Neural-network predictions for real and hypothetical materials (not simulated directly):

the Pm-3m BaSnO₃(100)/R-3m NaN₃(01-12) heterointerface was studied in ML-r²SCAN+rVV10 with HSE06 band edges, where its VBO (BaSnO₃ relative to NaN₃) equals -0.41 eV.